Surrogate-model predictions

{"compound": "cubic Pt(111)/orthorhombic LaFeO3(110)", "method": "ML-r²SCAN+rVV10", "remark": "this method failed a lab check: work of separation", "work of interfacial separation [J m⁻²]": 1.41}
{"compound": "tetragonal Ta4N5(001)/tetragonal LiOH(001)", "method": "ML-r²SCAN+rVV10", "remark": "this method failed a lab check: work of separation", "work of interfacial separation [J m⁻²]": 0.97}
{"compound": "cubic LuIr2(111)/cubic Rh2P(111)", "method": "ML-r²SCAN+rVV10", "work of interfacial separation [J m⁻²]": 3.28}
{"compound": "orthorhombic Pd7Se4(010)/orthorhombic Ba2ZnBi2(110)", "method": "ML-r²SCAN+rVV10", "remark": "this method failed a lab check: work of separation", "work of interfacial separation [J m⁻²]": 1.56}
{"compound": "Pm-3m Pd3Sn(110) on P4/nmm SrTiN2(001)", "method": "ML-r²SCAN+rVV10", "remark": "this method failed a lab check: work of separation", "work of interfacial separation [J m⁻²]": 1.95}
{"compound": "Pm-3n Nb3Sn(111) on Pm-3m TiTc(110)", "method": "ML-r²SCAN+rVV10", "work of interfacial separation [J m⁻²]": 4.11}
{"compound": "Ca(001) in contact with Ti-terminated 211 MAX-type Ti2GaC(0001)", "method": "ML-r²SCAN+rVV10", "remark": "this method has passed no lab check, and failed one on pairs that react", "work of separation (WoS) [J m⁻²]": 2.04}
{"compound": "cubic K2S(110)/tetragonal ZrO2(001)", "method": "ML-r²SCAN+rVV10", "work of interfacial separation [J m⁻²]": 0.64}
{"compound": "hexagonal VP(10-10)/cubic HoRh(110)", "method": "ML-r²SCAN+rVV10", "work of interfacial separation [J m⁻²]": 2.9}
{"compound": "tetragonal ZnCN2(100)/orthorhombic BaCO3(100)", "method": "ML-r²SCAN+rVV10", "work of interfacial separation [J m⁻²]": 0.82}
{"compound": "rhombohedral Sb(01-15)/tetragonal Ta2Ni(110)", "method": "ML-r²SCAN+rVV10", "work of interfacial separation [J m⁻²]": 3.16}
{"compound": "cubic Pd(110)/orthorhombic CaZrO3(100)", "method": "ML-r²SCAN+rVV10", "remark": "this method failed a lab check: work of separation", "work of interfacial separation [J m⁻²]": 1.62}